Estimates, from a fitted model

For each compound: ML-estimated linear thermal expansivity [10⁻⁶ K⁻¹]; ML-estimated thermal conductivity λ [W/m·K]; ML-estimated Young's modulus [GPa]; ML-estimated incompressibility [GPa]
IrOS 6.3 14.9 190 189
P6222 NiIn2 16.4 82 106 95
Ca0.6Sr0.4Dy2O4 10.7 1.79 165 125
Pbcn Hf3TiO8 7.1 3.23 237 169
Rb0.2K0.8H 32.0 2.73 24.2 14.4
R-3c GaNO3 21.2 2.75 78 62
Ba3Hf3B4C 7.7 7.1 95 61
Mg0.0003Mn0.0297Zn2.01W2.98O8 6.7 4.57 198 179
Zr2BSe 8.2 20.0 204 140
Al3Sc0.4Yb0.6 15.5 42.6 149 82
BaZr0.8In0.2O3 8.2 3.08 215 150
Gd4Ni2.3Co0.7O9.78 10.6 2.85 165 156
LaCaZnO4 12.2 2.28 142 114
Nd2NiPtSe6 14.3 1.11 80 76
Zn0.96Rh0.04 22.9 56 115 89
R-3 Hf3Ga4O12 6.9 4.67 250 205
CeSb6 14.6 9.0 64 50
Pt0.75Pd0.25 9.5 60 173 262
La2Na0.28Cu0.72O4 12.6 2.28 154 122
Ti6Si2Ga 10.4 15.5 212 130
InAsO4 6.2 10.6 116 88
TiGeSe4 13.9 1.24 55 33.9
Gd2W4Se15 12.3 1.24 42.4 33.9
Be3P2 8.6 19.6 178 98